Estimates from a network trained on simulations for possibly hypothetical materials:

Crystal; Space group; System; Method; Remark; Result
Cs6K3Sr2Y3F24; C2/m; -; ML-r²SCAN+SOC; -; conduction-band spin-splitting coefficient α 0.000 eV Å
Ta44PdB90; C2/m; -; ML-r²SCAN; -; Re(ε) at 633 nm -9
gallium tin fluoride GaSnF5; Immm; -; ML-r²SCAN; -; predicted hydrostatic deformation potential of the lowest direct gap (dE/d ln V) 3.4 eV
ZrPtSc5; P4/mmm; -; ML-r²SCAN; -; imaginary part of the interband dielectric function at 5 eV 7.2
Sr-W-Au compound SrWAu2; P4/mmm; -; ML-r²SCAN; -; localized surface plasmon resonance quality factor −ε_1/ε_2 at 633 nm 0.1
ordered Li0.5Na1.5I3; P2_1/c; -; ML-r²SCAN+SOC; -; valence-band linear Rashba/Dresselhaus spin-splitting coefficient 0.000 eV Å
strontium magnesium indium germanide Sr2MgIn2Ge4; C2/m; -; ML-r²SCAN; -; imaginary part of the interband dielectric function at 3 eV 20
Zr-Co-Sn compound Zr2Co2Sn; P-3m1; -; ML-r²SCAN; -; ρλ product along the least favorable axis 30 ×10⁻¹⁶ Ω m²
lithium vanadium selenide Li4V2Se7; P-1; -; ML-r²SCAN; -; dimensionless Fröhlich hole–phonon coupling constant 1.4
Ac2HfN2S2; I4/mmm; -; ML-HSE; -; predicted minimum direct band gap with spin-orbit coupling 1.8 eV
Mo3Si on 4H-SiC(000-1); -; -; ML-r²SCAN with HSE06 band edges; this method failed a lab check; Schottky barrier height for holes 1.6 eV
strontium copper nickel oxide Sr2CuNiO4; P4/mmm; -; ML-r²SCAN; -; C66 87 GPa
niobium bismuth tungsten sulfide Nb4Bi2WS10; Pm-3m; -; ML-r²SCAN; -; optical dielectric constant (imaginary part, 633 nm) 10
Pt-Cu compound PtCu8; I4/mmm; -; ML-r²SCAN; -; imaginary part of the interband dielectric function at 5 eV 5.6
B28H34CdBr6O10; P-1; -; ML-r²SCAN+rVV10 shifted to the HSE06 gap; -; Abbe number 34
Li8TaNb7O24; R3; at 300 K; ML-r²SCAN; -; lattice contribution to the thermal conductivity with 100 nm grains 3.0 W/m-K
cadmium selenide (CdSe); F-43m; -; ML-HSE; -; electronic dipole polarizability 9 Å³ per formula unit
TbOBr2; C2/m; -; ML-r²SCAN+SOC; -; conduction-electron spin splitting 0 meV
scandium molybdenum sulfide ScMo6S8; R-3; -; ML-r²SCAN; -; imaginary part of the interband dielectric function at 2 eV 14
Ba2Ga5Si3; P-4m2; -; ML-r²SCAN; -; resistivity–mean free path product (ρλ) 21 ×10⁻¹⁶ Ω m²
Cd2Al; P-62m; -; ML-r²SCAN; -; average speed of sound 1.9 km s⁻¹
Ta-Nb-Pd compound TaNb2Pd6; C222; -; ML-r²SCAN; -; modulus of hydrostatic compression 212 GPa
body-centered cubic lithium (110)/tetragonal pentatantalum trisilicide (110); -; -; ML-r²SCAN+rVV10; -; Φ(Li) − Φ(Ta5Si3) -1.1 eV
barium gallium oxide BaGa4O7; P312; -; ML-r²SCAN; -; modulus of hydrostatic compression 106 GPa